Surrogate-model predictions

CaF2 [Fm-3m], Ti occupying one Ca site next to Te on the F sublattice; ML-HSE06; binding energy with the Fermi level at mid-gap 2.24 eV
wurtzite AlN [P63mc], Y occupying one Al site paired with P occupying one N site at nearest-neighbour distance; ML-predicted HSE06; binding energy evaluated at the conduction band's bottom -0.26 eV
bulk hexagonal BN, one Mg atom in place of a host B atom paired with the Na_i defect at nearest-neighbour distance; ML-estimated HSE06; binding energy of the pair in charge state 0 2.13 eV
monoclinic HfO2, one Fe atom in place of a host Hf atom directly beside substitutional Si on the Hf site; estimated HSE06; binding energy (positive if they attract) (Fe_Hf(+1) + Si_Hf(+1) + h⁺ → Fe_Hf–Si_Hf(+3)) 0.13 eV
α-Al2O3, B on Al's site next to La on Al's site; surrogate HSE06; neutral complex dissociation energy 0.63 eV
quartz (SiO2) [P3221], nearest-neighbour pair of substitutional Nb on the Si site and N substituting for O; surrogate HSE06; energy released by the reaction N_O(-1) + Nb_Si(0) → N_O–Nb_Si(-1) 0.41 eV
zinc-blende SiGe [F-43m], K_i-N_i complex, an ordered alloy; estimated HSE06; binding energy of the complex formed via K_i(+1) + N_i(-1) → K_i–N_i(0) 0.88 eV
monoclinic ZrO2, one Ta atom in place of a host Zr atom in the first coordination shell of a single Ba atom replacing Zr; surrogate HSE06; charge-conserving binding energy for Ba_Zr(-2) + Ta_Zr(+1) → Ba_Zr–Ta_Zr(-1) 0.54 eV
Si-I, Ag on Si's site next to Te on Si's site; ML-predicted HSE06; binding energy (Fermi level at mid-gap) 1.68 eV
wurtzite ZnO, C atom occupying an O lattice site paired with an interstitial vanadium atom; ML-predicted HSE06; association energy (isolated defects minus complex) for C_{O} (q = 0) + vanadium_{i} (q = +1) ⇌ (C_{O}-vanadium_{i}) (q = +1) 2.04 eV
zinc-blende GaP [F-43m], S on P's site next to a vacancy of Ga; estimated HSE06; pair binding energy for a Fermi level at mid-gap 1.77 eV
HfZrO4 [Pc], Al_Zr-Hf_Zr complex, an ordered alloy; ML-estimated HSE06; charge-conserving binding energy for Al_Zr(-1) + Hf_Zr(0) → Al_Zr–Hf_Zr(-1) 0.1 eV
4H-SiC, P on the Si site beside As in place of one C atom; estimated HSE06; binding energy (positive if they attract) (Fermi level at the conduction band's bottom) 0.77 eV
bixbyite In2O3 [Ia-3], extra Cl atom between lattice sites in the first coordination shell of one Ta atom in place of a host In atom; ML-predicted HSE06; binding energy (positive if they attract) (Ta_In(+2) + Cl_i(+1) → Ta_In–Cl_i(+3)) -0.58 eV
C [Fd-3m], 1NN complex of Mn at an interstitial site with an interstitial C atom; surrogate HSE06; binding energy (positive if they attract) (between neutral defects) 5.68 eV
germanium, complex of an extra Be atom between lattice sites and the O-on-Ge substitution at nearest-neighbour separation; ML-predicted HSE06; binding energy for E_F pinned at the conduction band's bottom 2.04 eV
crystalline InGaZnO4, with Ga and Zn ordered in rows, Ca on Ga's site next to Mg on Zn's site; ML-estimated HSE06; binding energy, neutral complex from neutral partners 0 eV
β-Ga2O3, F_O-Sr_Ga complex; ML-estimated HSE06; binding energy when E_F lies at mid-gap 0.94 eV
HfSiO4 [I41/amd], single Mo atom replacing Si directly beside In at a site normally held by Si; ML-estimated HSE06; binding energy of the +2 complex 0.14 eV
α-GaN, complex of Ag at a Ga site and In on the Ga site; ML-predicted HSE06; binding energy associated with Ag_Ga(+1) + In_Ga(0) → Ag_Ga–In_Ga(+1) -0.02 eV
zinc-blende InP [F-43m], nearest-neighbour pair of an extra F atom between lattice sites and a single Zn atom replacing In; ML-HSE06; binding energy with pair and constituents neutral 1.03 eV
orthorhombic Si2N2O, substitutional F on the N sublattice paired with a Cu atom at an interstitial site; ML-estimated HSE06; binding energy at E_F = the conduction band's bottom 0.17 eV
zinc-blende AlAs, O_As-Ta_Al pair; ML-HSE06; charge-neutral pair binding energy 1.22 eV
hexagonal La2O3 [P-3m1], interstitial Li paired with an extra, interstitial O atom; surrogate HSE06; binding energy of the pair in charge state -3 0.26 eV